# Estimates from a network trained on simulations for real and hypothetical materials

When VPt6Ag intermetallic (P4/mmm) is calculated with ML-DFT (r2SCAN), the phonon-limited resistivity at 300 K is 23.9 μΩ cm.
When the MoSe2 monolayer/Cu(111) interface is calculated with ML-r²SCAN+rVV10, the unrelaxed work of separation is 0.91 J/m².
We ran ML-r²SCAN+rVV10 on calcium beryllium telluride (CaBeTe2) (Pmc2_1) (at T = 300 K) and found that its isotopically pure lattice thermal conductivity is 2.64 W/(m K).
When Nb3Si2PO14 (P21/c) is calculated with ML-DFT (r2SCAN), the electron effective mass is 3.5 electron masses.